Estimated by a model fitted to DFT

{"compound": "P42/mnm MoO2(101) on P63/mmc AgCoO2(0001)", "method": "ML-predicted r2SCAN+rVV10", "remark": "this method failed a lab check: work of separation", "work of separation [J/m²]": 1.6}
{"compound": "KNiF3 (100) deposited on triclinic HfZrO4 (001) [baddeleyite (001)]", "method": "ML-predicted r2SCAN+rVV10", "work of separation [J/m²]": 1.2}
{"compound": "LaZn (111) deposited on Pt (100)", "method": "ML-predicted r2SCAN+rVV10", "work of separation [J/m²]": 4.5}
{"compound": "film of Zr (0001) on ZnO (11−20) (wurtzite type)", "method": "ML-predicted r2SCAN+rVV10", "remark": "this method failed a lab check: a work of adhesion's change between two substrates", "work of separation [J/m²]": 3.8}
{"compound": "C2/m Nb6C5(11-1) on P-3m1 MgO2H2(0001)", "method": "ML-predicted r2SCAN+rVV10", "remark": "this method failed a lab check: work of separation", "work of separation [J/m²]": 1}
{"compound": "film of Cr (110) on MoN (0001) (δ-MoN type)", "method": "ML-predicted r2SCAN+rVV10", "remark": "this method has passed no lab check, and failed one on pairs that react", "work of separation [J/m²]": 4.6}
{"compound": "AgBr (110) deposited on cubic GaN (110)", "method": "ML-predicted r2SCAN+rVV10", "work of separation [J/m²]": 1}
{"compound": "Fd-3m Ge(110) on Pa-3 SrN2O6(110)", "method": "ML-predicted r2SCAN+rVV10", "work of separation [J/m²]": 0.4}